About these data: all values are estimated by a machine-learned model of the named method and are neither calculated nor measured. Some random noise has been added.

In this work, the dopant segregation energy for the Mo interstitial located at the SiGe (001)/amorphous Ca0.8Ge0.2O1.2 boundary (remark: an idealized interface; a learned potential made the glass) at the ML-estimated r2SCAN meta-GGA level is -0.66 eV.
We consider Ge on a host lattice site at the interface of Si (111) with an overlayer of Mo (remark: an idealized interface), for which the ML-estimated r2SCAN meta-GGA solute segregation energy (energy with the dopant at its preferred interface site less that with it in the semiconductor) is -0.2 eV.
Here the segregation energy per dopant atom for the N_Si substitutional defect at the interface that Si (001) forms with amorphous Ho2Si2O7 (remark: an idealized interface; a learned potential made the glass) is given by ML-estimated r2SCAN meta-GGA as -2.13 eV.
For an interstitial Zn atom placed at the ZrGe2 (C49)-on-Ge (001) interface (remark: an idealized interface), the dopant segregation energy at the ML-estimated r2SCAN meta-GGA level of theory is -2.1 eV.
Our ML-estimated r2SCAN meta-GGA estimate of the dopant segregation energy for one vanadium atom in an interstitial position at the plane of contact between VGe2 and Si (110) (remark: an idealized interface) is about -2.20 eV.
The ML-estimated r2SCAN meta-GGA result for the interface segregation energy of Mg at a site normally held by Si located at the Si (110)/Hf5Ge3 (Mn5Si3 type) boundary (remark: an idealized interface) is about -3.29 eV.
